an ML model of the study of a defect (r2SCAN, against HSE06's band edges) gives Agᵢ in monoclinic GeNbO₄ in Cm (remark: further charges may be stable) an E_form (mid-gap Fermi level, growth conditions favoring the defect) of 1.41 eV.

ML-HSE gives cubic cesium calcium fluoride(110) in Pm3̄m (from the bulk band edges) an ionisation energy of 9.62 eV.

ML-r²SCAN gives Mn-doped hcp-Co at 750 K a grain boundary segregation free energy of -0.22 eV.

ML-r2SCAN+rVV10 with HSE06 band edges predicts that PtCoO₂ (0001)/Na₃As (0001) (remark: this method failed a lab check) has an n-SBH of -0.31 eV.

ML-r2SCAN+D3 predicts that melt-quenched amorphous arsenic-antimony-tellurium-selenium (20 at.% As, 20 at.% Sb, 23 at.% Te and 37 at.% Se) (remark: a learned potential made the glass) has a formation energy per atom of -0.03 eV/atom.

ML-r²SCAN gives La8Ge5As in I-4 a bulk elastic modulus of 55 GPa.

ML-r2SCAN+rVV10 with HSE06 band edges gives the RbPrSe₂ (0001)/AlSb (110) heterointerface, coincidence cell 2 (remark: 4f levels left out) a band offset VBM(RbPrSe₂) − VBM(AlSb) of 0.85 eV.

ML-r²SCAN predicts that Mn/Mo site exchange in hexagonal MoMnGe in P6̄2m (charge: 0) has a close anti-site pair energy of 0.62 eV.

ML-HSE predicts that orthorhombic BaSbO₂Cl in Cmcm has a predicted bandgap energy of 4.04 eV.

ML-r2SCAN+U+rVV10 predicts that monoclinic Sr(HMoO₄)₂(112̄) in P2₁/c has an ionisation energy of 7.93 eV.

an ML model of the study of a defect (r2SCAN+rVV10, against HSE06's band edges) gives N on Se's site in ScInSe2 in R-3m (remark: further charges may be stable) an E_form (mid-gap Fermi level, growth conditions favoring the defect) of 0.72 eV.

ML-r²SCAN gives melt-quenched amorphous silicon-tellurium-selenium (19 at.% Si, 43 at.% Te and 38 at.% Se) (remark: a learned potential made the glass) a static relative permittivity of 12.5.

ML-r2SCAN+rVV10 predicts that orthorhombic KRbInSb₂ in Pnma (temperature: 300) has an isotopically pure average lattice thermal conductivity at room temperature (r2SCAN, BTE) of 0.37 W/(m·K).

ML-r²SCAN gives hexagonal TaCuSi in P6₃/mmc an E_f of -0.31 eV/atom.

ML-r²SCAN gives tetragonal VCoRhZn in P4mm an electron-phonon resistivity at 300 K of 36.8 μΩ cm.

ML-HSE gives interstitial Cd in BaCdSe2 in P-4m2 (remark: further charges may be stable) a trap level E_t − E_v (+/0) of 1.82 eV.

ML-r2SCAN+rVV10 predicts that the (201) surface of GaTe3 in Pnma has a surface energy σ of 0.26 J/m².

ML-r2SCAN+rVV10 gives melt-quenched amorphous Sn-Si-In-Zn-O (cation ratio Sn:Si:In:Zn = 64:17:11:8) (remark: a learned potential made the glass) a mass per unit volume of 5.85 g cm⁻³.

ML-r2SCAN+rVV10 with HSE06 band edges gives ML Bi₂Te₃ on a Hf (0001) electrode (remark: this method failed a lab check) an n-SBH of -0.67 eV.

ML-r²SCAN gives a crystalline Ru₃ZrC₄ gate on a-HfSiO₄ (remark: a learned potential made the glass) a work per unit area to separate the interface without relaxation of 1.29 J/m².

ML-r2SCAN with hybrid band edges predicts that amorphous Tm2O3 on SiGe (remark: a learned potential made the glass; this method failed a lab check; 4f levels left out) has a conduction-edge offset (Tm₂O₃ relative to SiGe) of 2.04 eV.

ML-r2SCAN+rVV10 predicts that amorphous Ge54Sb18In21Se7 (remark: a learned potential made the glass) has a mass per unit volume of 5.81 g cm⁻³.

ML-r2SCAN with HSE06 band edges gives Fe_{Mg} in tetragonal MgAl₂SiN₄ in I4̄2m (remark: further charges may be stable) an acceptor ionization energy (0/-) of 4.46 eV.

ML-r2SCAN with HSE06 band edges gives interstitial Cu in HfMo6S8 in P1 (in the growth that favours it most) (remark: further charges may be stable) a formation energy (E_F = E_g/2) of 0.82 eV.